Predictions of a model fitted to DFT for materials that may not exist:

Within ML-HSE06, La7Y7Zr5N16 (space group R-3m, No. 166) is found to have an estimated band gap Eg of 0.0 eV.
ML arsenene supported on 1T-TaSe2 was studied in ML-r2SCAN+rVV10, where its rigid work of separation equals 0.3 J/m^2.